Estimates, from a fitted model

ML-estimated volume per atom [Å³]:
Ni7Te6Br2O18 is 15.07
CrPbSe2O8 is 13.67
ScLiMo2O8 is 12.32
KAuSe2O8 is 15.01
La4CoSe6O is 24.0
LuGa3B4O12 is 9.40
Rb3Br2Cl is 38.9
V5Ni is 13.23
Li8CuTe is 19.04
LiCeGa12 is 18.86
Sr4RbNb3O12 is 14.61
ZrFeS3 is 19.38
LaIn8Cu4 is 20.3
As2SSe3O2F12 is 16.52
Ga2CuSi2O7F2 is 11.27
ZrMoGe is 17.28
Ga0.1MgAl0.9CrO4 is 10.00
SiMn2Ru14 is 13.57
Cu3H18C6Ge3P4O9 is 11.17
RbCa3Al2CrF16 is 13.60
Ba3Zr2Tl4In2Se12 is 29.7
VC3S3NF10 is 14.85
Cd4I3Se is 32.5
Ga2KNbO6 is 13.56